Machine-learning estimates, not calculations

hexagonal BN(0001) covered by BaAu₂P₄(001) by estimated r²SCAN+rVV10 → interface separation energy 0.3 J/m^2
NbB(001) covered by ThSe(100) by estimated r²SCAN+rVV10 → interface separation energy 3 J/m^2
Fm-3m Co2MnGa(110) on I41/amd Sn(100) by estimated r²SCAN+rVV10 → interface separation energy 2.3 J/m^2
VRh₃(111) covered by CoSn₂(100) by estimated r²SCAN+rVV10 → interface separation energy 2.7 J/m^2
ZrN(100) covered by Zr₂Se(100) by estimated r²SCAN+rVV10 → interface separation energy 1.5 J/m^2
CsPbF₃(110) covered by ZnP₂(001) by estimated r²SCAN+rVV10 → interface separation energy 0.5 J/m^2
SrMg₂Bi₂(101̄1) covered by TiC(100) by estimated r²SCAN+rVV10 (remark: this method failed a lab check: work of separation) → interface separation energy 0.8 J/m^2
Hf₅Ge₃(101̄1) covered by CuS₂(110) by estimated r²SCAN+rVV10 → interface separation energy 3.9 J/m^2
Sr₂B₂O₅(001) covered by Ti₂AlC(0001) by estimated r²SCAN+rVV10 (remark: this method failed a lab check: work of separation) → interface separation energy 1.4 J/m^2
YCu₅(101̄0) covered by NiSi(001) by estimated r²SCAN+rVV10 → interface separation energy 3.5 J/m^2
Pm-3m TiTc(100) on Cmcm TlI(001) by estimated r²SCAN+rVV10 (remark: this method failed a lab check: work of separation) → interface separation energy 1.3 J/m^2
Mg(0001) covered by ZrB₂(101̄1) by estimated r²SCAN+rVV10 → interface separation energy 2.1 J/m^2
MgSe₂(100) covered by TaS₃(102̄) by estimated r²SCAN+rVV10 (remark: this method failed a lab check: work of separation) → interface separation energy 0.2 J/m^2
RbCl(100) covered by MgF₂(100) by estimated r²SCAN+rVV10 → interface separation energy 0.4 J/m^2
I41/amd YSi2(001) on Fm-3m Ag(110) by estimated r²SCAN+rVV10 → interface separation energy 2.2 J/m^2
PbBr₂(100) covered by B(011̄2) by estimated r²SCAN+rVV10 → interface separation energy 1.5 J/m^2
FeAl₆(100) covered by MgB₂(101̄1) by estimated r²SCAN+rVV10 → interface separation energy 2.3 J/m^2
ThOTe(001) covered by TlErS₂(0001) by estimated r²SCAN+rVV10 → interface separation energy 0.2 J/m^2
NdCuS₂(001) covered by Pm(0001) by estimated r²SCAN+rVV10 (remark: this method failed a lab check: work of separation) → interface separation energy 2.2 J/m^2
Pm-3m HoHg(100) on P63/mmc Pt2B(0001) by estimated r²SCAN+rVV10 → interface separation energy 4.1 J/m^2
Ca₃WO₆(101̄) covered by YGe₃(010) by estimated r²SCAN+rVV10 (remark: this method failed a lab check: work of separation) → interface separation energy 1.7 J/m^2
P63/mcm Sc5Ge3(0001) on P-3m1 TiTe2(0001) by estimated r²SCAN+rVV10 → interface separation energy 1.7 J/m^2
Ta(110) covered by RuB₂(110) by estimated r²SCAN+rVV10 → interface separation energy 5.4 J/m^2
TlF(100) covered by Ta(100) by estimated r²SCAN+rVV10 (remark: this method failed a lab check: work of separation) → interface separation energy 1 J/m^2
RbCl(100) covered by CoGa(110) by estimated r²SCAN+rVV10 (remark: this method failed a lab check: work of separation) → interface separation energy 0.3 J/m^2
InGaAs₂(001) [zincblende (100)] covered by PdAs₂(100) by estimated r²SCAN+rVV10 (remark: this method failed a lab check: work of separation) → interface separation energy 1.2 J/m^2
P-3m1 PtTe2(0001) on Pm-3m FeNi3(100) by estimated r²SCAN+rVV10 → interface separation energy 2.1 J/m^2
P63/mmc Er(10-10) on P63/mmc Tm(10-10) by estimated r²SCAN+rVV10 → interface separation energy 2.5 J/m^2
Pm-3m Sc3InN(110) on Pm-3m ThTe(110) by estimated r²SCAN+rVV10 → interface separation energy 1.4 J/m^2
Au(110) covered by NdCd(100) by estimated r²SCAN+rVV10 → interface separation energy 3.4 J/m^2
InGaP₂(112) [zincblende (110)] covered by HfGeTe₄(010) by estimated r²SCAN+rVV10 → interface separation energy 0.3 J/m^2
AlGaAs₂(100) [zincblende (110)] covered by SrTa₂O₆(100) by estimated r²SCAN+rVV10 → interface separation energy 1.4 J/m^2